Estimated by a model fitted to DFT

{"compound": "BAs", "space_group": "F-43m, no. 216", "system": "C_i migration, zinc-blende, q=+2", "method": "surrogate r2SCAN", "migration barrier [eV]": 1.18}
{"compound": "BN", "space_group": "P63/mmc", "system": "Ru migration by the interstitial mechanism, hexagonal, charge +2", "method": "surrogate r2SCAN", "migration barrier [eV]": 0.7}
{"compound": "Cu2O", "space_group": "Pn-3m, no. 224", "system": "Fe_i migration, cuprite, q=0", "method": "ML-predicted r2SCAN", "migration barrier [eV]": 0.32}
{"compound": "ZnO", "system": "Mo_i migration, q=+2", "method": "ML-HSE06", "migration barrier [eV]": 1.3}
{"compound": "Si2N2O", "space_group": "Cmc21, no. 36", "system": "C_i migration, orthorhombic, q=+2", "method": "surrogate HSE06", "migration barrier [eV]": 1.47}
{"compound": "MgO", "system": "migration of the Re_Mg–V_Mg pair, q=-2", "method": "ML-predicted r2SCAN", "migration barrier [eV]": 2.73}
{"compound": "La2O3", "space_group": "P-3m1, no. 164", "system": "migration of the Te_O–V_O pair, hexagonal, q=-2", "method": "ML-r2SCAN", "migration barrier [eV]": 3.21}
{"compound": "GeO2", "space_group": "P42/mnm, no. 136", "system": "As_i migration, rutile, q=+3", "method": "estimated r2SCAN", "migration barrier [eV]": 1.81}
{"compound": "ZnSe", "system": "migration of the Be_Zn–V_Zn pair, q=-2", "method": "surrogate r2SCAN", "migration barrier [eV]": 1.5}
{"compound": "SrTiO3", "space_group": "I4/mcm, no. 140", "system": "Cu_i migration, tetragonal, q=+3", "method": "ML-predicted r2SCAN", "migration barrier [eV]": 1.92}
{"compound": "LaAlO3", "space_group": "R-3c, no. 167", "system": "S_i migration, rhombohedral, q=+2", "method": "ML-estimated r2SCAN", "migration barrier [eV]": 1.59}
{"compound": "SiGe", "space_group": "F-43m, no. 216", "system": "interstitial vanadium diffusion, ordered zinc-blende, q=+1", "method": "ML-predicted r2SCAN", "migration barrier [eV]": 1.23}